Estimates, from a fitted model

For each compound: ML-estimated lattice thermal conductivity [W/(m K)]; ML-estimated room-temperature thermal conductivity [W/(m K)]; ML-estimated volume per atom [Å³ per atom]; ML-estimated melting point [K]
TbSiAu: 5.2 10.2 20.1 1800
Sr10Cu5Se10O29: 1.54 1.40 15.31 1200
Fe₄TiTe₃Se₃: 2.27 1.43 20.5 1200
Fe0.5Co0.5As2: 12.2 7.0 15.39 1300
Mn0.141Yb0.799Co4Ga12.07: 1.98 7.8 15.64 1100
LiSi2Au (Fm-3m): 6.0 30.4 15.93 1000
EuCu2Te2: 1.24 1.35 24.4 1300
SnZrSe: 5.9 14.7 21.4 1700
Ca₀.₀₄₇Sr₀.₈₉₃Fe₄Sb₁₂.₀₈: 1.67 1.81 22.7 1100
Sb₂Fe₃Se₂ (I2₁3): 2.05 1.71 17.97 1100
Nd0.816Sr0.034Fe4Sb12: 1.22 1.57 22.3 1200
CdIn₄Sb₄S: 3.06 2.57 32.1 930
AgCd₆EuAs₅: 1.24 1.37 24.5 1200
SiBiO₃: 2.63 2.37 14.36 1300
YMn₆Ga₀.₅₂Sn₅.₄₈: 2.36 6.4 18.35 1200
ZnEr₆Bi₂: 2.28 3.27 27.3 1700
Cd₀.₉₉Eu₀.₀₁Se: 5.6 5.7 28.2 1500
Er9S22Cu3: 2.22 1.63 20.0 1500
SrNa2Te2: 2.26 2.38 33.2 1300
Sr3Ag4Sb4: 0.87 1.06 26.7 1300
Tm₅Si₂Ga₂ (Cmce): 3.40 4.20 22.3 1700
NbTiP: 20.9 21.3 15.15 2500
EuBe0.2Zn1.8Bi2: 1.66 1.87 27.8 1000
La₀.₈₉Fe₁.₂Sb₁₂.₀₂Ru₂.₈: 1.58 1.74 23.3 1300
TmPdSi: 3.88 14.1 17.84 1900
Bi₂Zn₂Eu: 1.92 2.30 28.4 1100
Pr₀.₉Fe₃.₈₄Co₀.₁₆Sb₁₂: 1.24 1.48 22.3 1200
Pt₂MgBi₄: 1.27 8.7 25.2 880
Ba₀.₀₁₇₂SbNb₀.₈₄₂₈Co: 4.09 6.8 17.76 1600
Nb₀.₈₆CoSb₀.₉₈Ge₀.₀₂ (F4̄3m): 4.28 7.5 17.56 1700
As₂RuTe: 5.1 5.7 20.5 1300
GdTlIr: 2.85 9.4 21.7 1500